crystal, space group, case, theory, remark, result
Mn6Cd4SnAu2S13, Cc, -, ML-DFT-r2SCAN, -, r2SCAN high-frequency relative permittivity 6.78
Cmc21 Y3GaO6(110) on R-3 SbI3(01-12), -, -, ML-r2SCAN+rVV10 with HSE06 band edges, -, VBO (Y3GaO6 − SbI3) -1.13 eV
HgZnSeS, "R3m, No. 160", (11-20) face, ML-DFT-r2SCAN, -, ionization energy 5.76 eV
Sn2Bi3W23F, "P-42m, No. 111", -, ML-DFT-HSE06, -, estimated energy gap 0.00 eV
CsCl-type potassium iodide, -, (110) face, ML-r2SCAN+rVV10, -, ionization energy 5.45 eV
La3Ru2Au, "P4/mmm, No. 123", (116) face, ML-DFT-r2SCAN, -, γ_surf 0.89 J/m^2
CuZn(110) on MgF2(101) (rutile structure), -, -, ML-r2SCAN+rVV10 with HSE06 band edges, -, n-type Schottky barrier height 3.25 eV
GeS(100) covered by Zr5Ge3(10-10), -, -, ML-r2SCAN+rVV10 with HSE06 band edges, this method failed a lab check, n-type Schottky barrier height 0.59 eV
Au(100)/ScAlN2(010) [wurtzite (10-10)] interface, -, -, ML-r2SCAN+rVV10, this method failed a lab check, ideal work of separation (W_sep) 1.86 J/m^2
bilayer Ta2Te, -, -, ML-r2SCAN+rVV10, this method failed a lab check, work of adhesion (W_ad) 0.524 J/m^2
ZnWO4(010) deposited on CdTe(110), -, -, ML-r2SCAN+rVV10 with HSE06 band edges, -, VBO (ZnWO4 − CdTe) -2.41 eV
Sc4Sb4Ir3Rh9, "Pmc21, No. 26", -, ML-DFT-r2SCAN, -, rigidity modulus 73 GPa
palladium diarsenide (PdAs2), "C2/c, No. 15", "Ge incorporated on the As sublattice (GeAs), growth conditions giving the lowest defect formation energy", ML-r2SCAN with HSE06 band edges, further charges may be stable, defect formation energy E^f for a mid-gap Fermi level 0.59 eV
Be(0001)/rock salt-type CaO(001) stack, -, -, ML-r2SCAN+rVV10 with HSE06 band edges, -, n-type Schottky barrier height 3.66 eV
bilayer HgBr2, -, -, ML-r2SCAN+rVV10, this method failed a lab check, work of adhesion (W_ad) 0.234 J/m^2
Ge2Mn3S8, "P31, No. 144", -, ML-DFT-r2SCAN, -, bulk elastic modulus 30.2 GPa